These calculated values have been blurred a little, so none is exact.

With the approximate PBE0 functional, the charge-state transition level (1+/0) referenced to the VBM for Zr on Si's site next to interstitial O in alpha-quartz SiO2 (P3221) works out to about 1.9 eV.
For reference, the approximate r2SCAN+rVV10 with HSE06 band edges CBO (Ba₂In₂O₅ relative to Sr₃Ti₂O₇) for Ima2 Ba₂In₂O₅ (100) deposited on I4/mmm Sr₃Ti₂O₇ (001) is 0.13 eV.
Checked the approximate r2SCAN with HSE06 band edges Schottky barrier height for holes for PdGa on AlGaN2(10-10) (remark: this method failed its lab check) and got about 2.4 eV.
With the approximate r2SCAN+rVV10 with HSE06 band edges functional, the CBO (antimonene relative to MoS₂) for the 2D heterostructure antimonene/MoS₂ works out to 1.30 eV.
With the approximate dielectric-dependent hybrid + SOC functional, the CBO (BaHf₀.₇₅Sn₀.₂₅O₃ relative to Ba₀.₅Sr₀.₅ZrO₃) for the junction between BaₓSr₁₋ₓZrO₃ (x = 0.5) and BaHfₓSn₁₋ₓO₃ (x = 0.75) on BaHf₀.₇₅Sn₀.₂₅O₃(001) (remark: this method failed a lab check: barrier for electrons) works out to 0.38 eV.
Estimated charge-state transition level (3+/1+) referenced to the VBM for a sulfur-on-oxygen substitution adjacent to a native gallium interstitial (S_{O}–Gaᵢ) in monoclinic gallium oxide (remark: S_O–Ga_i(+3) may not be converged) (approximate r2SCAN meta-GGA): about 2.72 eV.
